Values estimated by a neural network for real and hypothetical materials (not first-principles results).

ML-r2SCAN+rVV10 predicts that Ba2CdSeCl2O7 (P-1) has a CBM effective mass of 1.27 m_e.

ML-r2SCAN predicts that RbIn(SO4)2 (P21/c) has a CBM effective mass of 0.69 m_e.

ML-r2SCAN gives Sr3Mn2Ge3PtO15 (P21/c) a CBM effective mass of 5.2 m_e.

ML-r2SCAN+rVV10 gives C16H11ClO2 (P-1) a CBM effective mass of 6.9 m_e.

ML-r2SCAN+rVV10 gives CsLiTlI3 (Cmcm) a CBM effective mass of 0.61 m_e.

ML-r2SCAN+rVV10 gives Nb3OBrCl6 (P3m1) a CBM effective mass of 4.9 m_e.

ML-r2SCAN+rVV10 predicts that C8H24F6N2Tc (R-3) has a CBM effective mass of 43 m_e.

ML-r2SCAN+U gives rubidium chromium oxide (RbCr5O8) (C2/m) a CBM effective mass of 5.4 m_e.

ML-r2SCAN gives Pb5Hf4ZrO15 (R-3) a CBM effective mass of 0.52 m_e.

ML-r2SCAN predicts that strontium copper oxide (SrCu3O4) (Cmmm) has a CBM effective mass of 1.61 m_e.

ML-r2SCAN predicts that lanthanum gallium fluoride (LaGaF6) (R-3m) has a CBM effective mass of 12.8 m_e.

ML-r2SCAN gives lithium radium indium fluoride (LiRaInF6) (P312) a CBM effective mass of 0.62 m_e.